ML-GGA-PBEsol gives orthorhombic magnesium tin oxide MgSn₂O₄ (space group Pbcm, No. 57) a bulk modulus of 78 GPa.
ML-r2SCAN+rVV10 predicts that rhombohedral RaLa₂BeAg₂Te₆ (space group R3m, No. 160) has a bulk modulus of 39.8 GPa.
ML-r2SCAN+U+rVV10 gives tetragonal manganese niobium indium fluoride Mn₉Nb₄In₂F₂₄ (space group I4₁/acd, No. 142) a bulk modulus of 67 GPa.
ML-r2SCAN meta-GGA predicts that trigonal Mg₂Ir₃In intermetallic (space group P-3m1, No. 164) has a bulk modulus of 175 GPa.
ML-r2SCAN meta-GGA predicts that tetragonal Zr₈Zn₄Co₄P₃N (space group P4/mmm, No. 123) has a bulk modulus of 151 GPa.
ML-r2SCAN meta-GGA predicts that monoclinic Sr₂AcAsO₅ (space group P2₁, No. 4) has a bulk modulus of 65 GPa.
ML-r2SCAN meta-GGA gives TiNbB2 (space group Cmcm) a bulk modulus of 241 GPa.
ML-r2SCAN meta-GGA predicts that orthorhombic Ba₉Ga₉Pd₄Au₄ intermetallic (space group Pmn2₁, No. 31) has a bulk modulus of 41.4 GPa.
ML-r2SCAN meta-GGA gives monoclinic SnGe₃S₆ (space group P2₁, No. 4) a bulk modulus of 15.7 GPa.
ML-GGA-PBEsol gives tetragonal FrCs₁₃SiTe₇S₂ (space group I-4m2, No. 119) a bulk modulus of 12.0 GPa.
ML-r2SCAN+U gives MgPd3O6 (space group Cmmm) a bulk modulus of 193 GPa.
ML-r2SCAN meta-GGA predicts that triclinic manganese tantalum sulfide Mn₂TaS₄ (space group P-1, No. 2) has a bulk modulus of 56 GPa.